{"formula": "CaAlZn3", "sg": "Pmn2_1, #31", "xc": "ML-DFT-r2SCAN", "total solar absorptance of an opaque surface [%]": 31}
{"formula": "CrMn2Co", "sg": "C2/m, #12", "xc": "ML-DFT-r2SCAN", "total solar absorptance of an opaque surface [%]": 45}
{"formula": "NaYIr2Ga2", "sg": "P4mm", "xc": "ML-DFT-r2SCAN", "total solar absorptance of an opaque surface [%]": 48}
{"formula": "PaTa3NiPd3", "sg": "Pmmm, #47", "xc": "ML-DFT-r2SCAN", "total solar absorptance of an opaque surface [%]": 36}